All results below come from a machine-learned surrogate that estimates what the named method would give; none is a calculation or measurement. Some random noise has been added.

Applied to C on P's site next to W on In's site in zinc-blende InP (F-43m), estimated HSE06 gives the complex binding energy for neutral defects (positive means attraction) as 0.9 eV.
What does estimated r2SCAN give for the work of adhesion (energy per area to part the interface into relaxed surfaces, leaving the impurity where the energy is lower) of Cu (001) in contact with RuB2 (110) across an interface containing 0.43 ML of F (remark: not checked against measurements)? 0.5 J m-2.
As for a vacancy with one Si on neighbouring lattice sites in diamond-cubic Ge (Fd$\bar{3}$m) after capturing an extra S atom between lattice sites, the trap binding energy (last interstitial only, all species neutral, positive if trapped) with estimated HSE06 comes out at about 3.3 eV.
For the Ru_i defect at the interface of Si (100) with an overlayer of a-Zr0.7La0.3O1.85 (remark: an idealized interface; a learned potential made the glass), we find the estimated r2SCAN segregation energy (dopant energy at the best interface site minus that inside the semiconductor) to be -0.4 eV.
Estimated HSE06 puts the pairing energy (> 0 is attractive) for neutral defects for the Ni_Si-Fe_i associate in zinc-blende Si0.5Ge0.5 (F-43m, an ordered alloy) at 1.8 eV.
